Machine-learning estimates, not calculations

ordered Hf0.5Zr0.5O2 in #7, P(O)–F(O), ordered alloy | estimated HSE06 | binding energy of the complex ((F(O)-P(O))^{2-} from F(O)^{-} + P(O)^{-}, energy cost of separating the pair): 0.37 eV
4H-SiC in P63mc, O on Si's site next to Zn on Si's site | surrogate HSE06 | binding energy of the complex (neutral pair from neutral constituents, energy cost of separating the pair): 2.79 eV
HfO2 in #29, S(O)–B(Hf) | ML-HSE06 (remark: shallow levels aren't counted) | (3−/−) level relative to the valence band maximum: 5.63 eV
CuAu-I ordered In0.5Ga0.5As in #115, Na(i)–B(Ga), ordered alloy | ML-predicted HSE06 | binding energy of the complex (Fermi energy at mid-gap, energy cost of separating the pair): -0.11 eV
2H-WS2 in #194, Sc(W)–Li(W) | ML-HSE06 | binding energy of the complex ((Li(W)-Sc(W))^{0} from Li(W)^{0} + Sc(W)^{-} + h⁺, energy cost of separating the pair): 0.91 eV
zinc-blende GaAs in F-43m, Ga on As's site next to Na on Ga's site | surrogate HSE06 | binding energy of the complex ((Ga(As)-Na(Ga))^{2-} from Ga(As)^{0} + Na(Ga)^{2-}, energy cost of separating the pair): 0.54 eV
diamond cubic Si in Fd-3m, Au on Si's site next to Zn on Si's site | ML-estimated HSE06 | binding energy of the complex ((Au(Si)-Zn(Si))^{+} from Au(Si)^{+} + Zn(Si)^{0}, energy cost of separating the pair): 1.63 eV
α-quartz SiO2 in #154, S(O)–P(O) | ML-HSE06 | binding energy of the complex (Fermi energy at the conduction band edge, energy cost of separating the pair): 0.55 eV
zinc blende Si0.5Ge0.5, O(i)–F(Ge), ordered alloy | ML-HSE06 | binding energy of the complex (neutral pair from neutral constituents, energy cost of separating the pair): 1.43 eV
monoclinic ZrO2 in #14, H(i)–Lu(Zr) | ML-predicted HSE06 | binding energy of the complex (Fermi level at the host's own trapped hole's level, energy cost of separating the pair): 0.06 eV
diamond-cubic Ge in Fd-3m, interstitial Cr next to interstitial Ni | surrogate HSE06 | binding energy of the complex (neutral pair from neutral constituents, energy cost of separating the pair): 0.36 eV
GaN, C(i)–Li(Ga) | estimated HSE06 (remark: shallow levels aren't counted) | (−/0) level relative to the valence band maximum: 2.4 eV
wurtzite ZnO in P63mc, Ag on Zn's site next to Te on O's site | ML-estimated HSE06 | binding energy of the complex (neutral pair from neutral constituents, energy cost of separating the pair): 0.77 eV
monoclinic Ga2O3, Li(i)–Ta(Ga) | surrogate HSE06 (remark: shallow levels aren't counted) | (2+/3+) level relative to the valence band maximum: 2.97 eV
anatase TiO2 in #141, Fe(i)–Cl(i) | estimated HSE06 (remark: shallow levels aren't counted) | (+/2+) level relative to the valence band maximum: 2.58 eV
zinc-blende ZnSe in F-43m, Li on Zn's site next to Zr on Zn's site | ML-estimated HSE06 (remark: shallow levels aren't counted) | (0/+) level relative to the valence band maximum: 2.19 eV
ZrSiO4 in #141, diffusion of interstitial Pd, zircon-type, q=+2 | ML-predicted r2SCAN | migration barrier: 0.81 eV
bixbyite In2O3, Li(i)–Re(In) | surrogate HSE06 | binding energy of the complex ((Re(In)-Li(i))^{4+} from Re(In)^{3+} + Li(i)^{+}, energy cost of separating the pair): -1 eV
LaAlO3 in #167, diffusion of interstitial Au, rhombohedral, q=+1 | ML-predicted HSE06 | migration barrier: 1.12 eV
BeO in P63mc, vanadium migration by the interstitial mechanism, wurtzite, charge 0 | ML-r2SCAN | migration barrier: 1.4 eV
α-Al2O3, Cu(i)–V(O) | ML-estimated HSE06 | binding energy of the complex ((V(O)-Cu(i))^{2+} from V(O)^{+} + Cu(i)^{+}, energy cost of separating the pair): 0.89 eV
antiferrodistortive SrTiO3, Sc(Ti)–Hf(Ti) | ML-estimated HSE06 | binding energy of the complex ((Hf(Ti)-Sc(Ti))^{-} from Hf(Ti)^{0} + Sc(Ti)^{-}, energy cost of separating the pair): -0.17 eV
BN in F-43m, Ca on B's site next to Zr on B's site | ML-estimated HSE06 (remark: shallow levels aren't counted) | (−/0) level relative to the valence band maximum: 5.18 eV
cubic Sc2O3, Ni(i)–W(Sc) | estimated HSE06 | binding energy of the complex ((W(Sc)-Ni(i))^{+} from W(Sc)^{+} + Ni(i)^{0}, energy cost of separating the pair): 0.66 eV
cubic diamond (C), Li(i)–Re(C) | ML-predicted HSE06 | binding energy of the complex (neutral pair from neutral constituents, energy cost of separating the pair): 3.59 eV
GaSb, Mn(i)–Zn(Ga) | ML-predicted HSE06 | binding energy of the complex ((Zn(Ga)-Mn(i))^{+} from Zn(Ga)^{-} + Mn(i)^{2+}, energy cost of separating the pair): 0.66 eV
zircon-type HfSiO4, V(Hf)–C(Si) | ML-HSE06 (remark: shallow levels aren't counted) | (2−/0) level relative to the valence band maximum: 1.8 eV
AlN, Ga(Al)–C(Al) | ML-HSE06 (remark: shallow levels aren't counted) | (−/+) level relative to the valence band maximum: 4.02 eV
β-Si3N4, C(i)–As(Si) | estimated HSE06 (remark: shallow levels aren't counted) | (3−/−) level relative to the valence band maximum: 4.76 eV
GeO2 in #152, diffusion of interstitial B, α-quartz, q=-1 | surrogate r2SCAN | migration barrier: 2.18 eV
rutile SnO2 in #136, H(i)–Co(i) | estimated HSE06 | binding energy of the complex ((Co(i)-H(i))^{4+} from Co(i)^{3+} + H(i)^{+}, energy cost of separating the pair): -0.94 eV
hexagonal La2O3 in #164, C(i)–Zn(La) | ML-predicted HSE06 | binding energy of the complex (Fermi energy at the conduction band edge, energy cost of separating the pair): -0.19 eV